These calculated values have been blurred a little, so none is exact

[approximate HSE06] monoclinic HfO2, Mg substituting for Hf and the Sc-on-Hf substitution on neighbouring sites (remark: the host may rearrange around Mg_Hf–Sc_Hf(+2); the host may rearrange around Mg_Hf–Sc_Hf(+1)): ε(+2/+1) − E_V = 0.4 eV
[approximate HSE06] 4H-SiC (P63mc), first-neighbour pair formed by the B-on-Si substitution and Sc at a site normally held by Si: (-1/-2) level measured from the valence band maximum = 1.29 eV
[approximate HSE06] α-Al2O3, N occupying one O site adjacent to Hf substituting for Al: +2/+1 thermodynamic level (from VBM) = 1.23 eV